Estimated by a model fitted to DFT

According to surrogate r2SCAN+rVV10, CoSi$_{2}$(111) (Fm$\bar{3}$m) on SnSe$_{2}$(0001) (P$\bar{3}$m1) (remark: this method failed a lab check: work of separation) has an interface separation energy of 1.3 J m⁻². At the surrogate r2SCAN+rVV10 level, TmTl(100) (Pm$\bar{3}$m) on Y$_{2}$BiO$_{2}$(103) (I4/mmm) shows an interface separation energy of 2.01 J m⁻². At the surrogate r2SCAN+rVV10 level, SrGa$_{4}$(112) (I4/mmm) on Li(110) (Im$\bar{3}$m) shows an interface separation energy of 1.42 J m⁻². According to surrogate r2SCAN+rVV10, Nb$_{2}$GaC(0001) (P6$_{3}$/mmc) on YSi(001) (Cmcm) has an interface separation energy of 3.11 J m⁻².